ML estimates (not calculations):

Compound  Symmetry  Case  Theory  Formation energy of a close antisite pair [eV]
Sb4GeTe7  No. 164  antimony–germanium anti-site defect pair, charge: 0  ML-r2SCAN+rVV10  0.05
LaPd2Ti2  P4/nmm  Ti and Pd on each other's sites, charge: 0  ML-r2SCAN meta-GGA  0.81
In8As7P  F-43m  As and In on each other's sites, charge: 0  ML-r2SCAN meta-GGA  2.73
TiMnRuAl  No. 216  ruthenium–manganese anti-site defect pair, charge: 0  ML-r2SCAN meta-GGA  0.08
Zr3Au2Al  No. 227  aluminum–gold anti-site defect pair, charge: 0  ML-r2SCAN meta-GGA  0.56
BaZn3Sn3  No. 166  tin–barium anti-site defect pair, charge: 0  ML-r2SCAN meta-GGA  1.47
Sr2ScSbO6  No. 12  scandium–antimony anti-site defect pair, charge: 0  ML-r2SCAN+U  1.23
BaNb2V2O11  No. 166  niobium–vanadium anti-site defect pair, charge: 0  ML-r2SCAN meta-GGA  1.68
Sr3Ca7SnTe5S6  No. 8  sulfur–calcium anti-site defect pair, charge: 0  ML-r2SCAN+rVV10  5.15
Ge7N25  No. 1  germanium–nitrogen anti-site defect pair, charge: 0  ML-r2SCAN meta-GGA  2.80
Hf4Mn3Ga8Co  No. 225  hafnium–manganese anti-site defect pair, charge: 0  ML-r2SCAN meta-GGA  0.88
Ti4Bi3Ru9O24  No. 11  titanium–ruthenium anti-site defect pair, charge: 0  ML-r2SCAN+U  -0.03
As2GeO5  No. 36  arsenic–germanium anti-site defect pair, charge: 0  ML-r2SCAN meta-GGA  1.81
Li4RhSbO6  C2  Sb and Li on each other's sites, charge: 0  ML-r2SCAN meta-GGA  3.39
LaNbGa  No. 129  niobium–gallium anti-site defect pair, charge: 0  ML-r2SCAN meta-GGA  1.55
Pa3SbN4  R-3m  Sb and N on each other's sites, charge: 0  ML-r2SCAN meta-GGA  5.56
Ni2Zn3  No. 164  zinc–nickel anti-site defect pair, charge: 0  ML-r2SCAN meta-GGA  0.61
Zr3Co20B6  No. 225  zirconium–cobalt anti-site defect pair, charge: 0  ML-r2SCAN meta-GGA  1.64
Y3Ir4Ga12  No. 64  iridium–gallium anti-site defect pair, charge: 0  ML-r2SCAN meta-GGA  1.49
Hf3MnCo8  No. 160  manganese–cobalt anti-site defect pair, charge: 0  ML-r2SCAN meta-GGA  0.27
AuSc6S4  No. 63  gold–sulfur anti-site defect pair, charge: 0  ML-r2SCAN meta-GGA  1.69
Ag2TeSeS2  No. 9  selenium–tellurium anti-site defect pair, charge: 0  ML-r2SCAN meta-GGA  0.32
Mg3HgSe4  P-43m  Mg and Hg on each other's sites, charge: 0  ML-r2SCAN+rVV10  -0.01